Property summary for V₀.₃₄W₀.₆₆PO₅ [P4/n]: ML-estimated lattice constant c, 0.732 nm.

Property summary for NaRh2As2 (I4/mmm): ML-estimated Debye temperature, 242 K.

Property summary for FeBiMoO₆: ML-estimated thermal conductivity, 0.0319 W/(cm K).

Property summary for Zn0.13Cd0.87S: ML-estimated shear modulus, 20.1 GPa.